In place of calculations or measurements, all entries below give a machine-learned model's estimate of what the named method would yield. Some random noise has been added.

For a system consisting of substitutional S on the Ge site at the interface between amorphous TiZrO4 and Ge(100) (remark: an idealized interface; a learned potential made the glass), the estimated r²SCAN interface segregation energy (lowest-energy interface site minus semiconductor bulk site) is about -1.9 eV.
[estimated r²SCAN] The interfacial segregation energy (energy at the preferred interface site, taking the semiconductor interior as zero) for the H_i defect at an interface site in the V/SiGe(100) stack (remark: an idealized interface) is -2.06 eV.
The estimated r²SCAN functional places the interface segregation energy for N on the Si sublattice where TiOs meets Si(111) (remark: an idealized interface) at -3.5 eV.
Within estimated r²SCAN, the segregation energy (negative when the best interface site is more stable than a site inside the semiconductor) for Ta at an interstitial site where amorphous Ga0.7La0.3O1.5 meets Si(100) (remark: an idealized interface; a learned potential made the glass) comes to about 0.1 eV.
The estimated r²SCAN data give the minimum segregation energy (interface minus semiconductor interior, at the most favourable site) for one Zn atom in place of a host Si atom at an interface site in the Y2Au (relaxed from COD 2018284)/Si(100) stack (remark: an idealized interface) as -2.1 eV.
The estimated r²SCAN value of the segregation energy (negative when the best interface site is more stable than a site inside the semiconductor) for one Be atom in place of a host Ge atom placed at the Ca5Si3-on-Ge(111) interface (remark: an idealized interface) is -0.4 eV.
For a system consisting of an interstitial Li atom at the junction of TiAl2 and Si(100) (remark: an idealized interface), the estimated r²SCAN interfacial segregation energy (energy at the preferred interface site, taking the semiconductor interior as zero) is about -0.5 eV.
Based on estimated r²SCAN, the segregation energy per dopant atom for the As_Si substitutional defect where amorphous HfSiO4 meets Si(100) (remark: an idealized interface; a learned potential made the glass) is estimated at -0.7 eV.
For a system consisting of BaGe on Si(111) with Be at a site normally held by Si at the interface (remark: an idealized interface), the estimated r²SCAN segregation energy (negative when the best interface site is more stable than a site inside the semiconductor) is -1.4 eV.
The estimated r²SCAN data give the segregation energy (negative when the best interface site is more stable than a site inside the semiconductor) for an interstitial Ni atom at the interface that Ge(110) forms with LaGe (remark: an idealized interface) as -1.8 eV.
For the best-site segregation energy for an interface between Ti2In5 (relaxed from COD 7222709) and Si(100) containing substitutional Se on the Si site (remark: an idealized interface), the estimated r²SCAN value is about -2.5 eV.
The estimated r²SCAN result for the interface segregation energy of the ZrGe/Si(100) heterointerface hosting N substituting for Si (remark: an idealized interface) is about -2.2 eV.
Method: estimated r²SCAN; property: segregation energy (minimum dopant energy over interface sites minus its energy within the semiconductor); structure: TaPt2 on Si(100) with Zr at an interstitial site at the interface (remark: an idealized interface); value: -2.63 eV.
In the estimated r²SCAN description of F at an interstitial site at the interface of Pd2As (relaxed from COD 9012381) on Si(100) (remark: an idealized interface), the segregation energy (negative when the best interface site is more stable than a site inside the semiconductor) is -0.5 eV.
